Estimates from a network trained on simulations for possibly hypothetical materials

[ML-DFT-HSE06] Na2SnAs2 [Ibam]: electronic polarisability = 22.3 Å³ per formula unit
[ML-DFT-HSE06] Cd₄Te₃Se [P-4m2, #115]: electronic polarisability = 41.5 Å³ per formula unit
[ML-DFT-HSE06] yttrium indium nitride YInN₂ [P-1, #2]: electronic polarisability = 9.2 Å³ per formula unit
[ML-DFT-r2SCAN] Ag₂Si₃O₇ [P2₁/m, #11]: electronic polarisability = 15.5 Å³ per formula unit
[ML-r2SCAN and HSE06] SrVCuPO₇ [P2₁/c, #14]: electronic polarisability = 13.8 Å³ per formula unit
[ML-DFT-r2SCAN] RaMgPF [P4/nmm]: electronic polarisability = 12.7 Å³ per formula unit
[ML-r2SCAN and r2SCAN+rVV10] rubidium tin arsenide Rb₂SnAs₂ [Ibam, #72]: electronic polarisability = 27.0 Å³ per formula unit
[ML-r2SCAN and HSE06] RaNiP2O7 [P-1]: electronic polarisability = 13.5 Å³ per formula unit
[ML-DFT-r2SCAN] Pb3Mg3(TeO6)(NbO4)2 [P321]: electronic polarisability = 41.5 Å³ per formula unit
[ML-DFT-r2SCAN] barium neodymium indium oxide Ba₂NdInO₆ [C2/m, #12]: electronic polarisability = 20.4 Å³ per formula unit
[ML-DFT-r2SCAN] mercury beryllium telluride HgBeTe₂ [I-42d, #122]: electronic polarisability = 19.4 Å³ per formula unit
[ML-r2SCAN+U and HSE06] potassium palladium fluoride KPdF₄ [P2₁/c, #14]: electronic polarisability = 8.4 Å³ per formula unit